Estimates, from a fitted model

# ML-estimated formation enthalpy [eV/atom]
Ag3F: -0.56
PPd: -0.49
YCuAsOF8: -2.80
HoOs2 [P63/mmc]: -0.31
La2Ge: -0.72
ordered Al0.5In0.5: 0.02
PCl5: -0.75
ZrGe: -0.92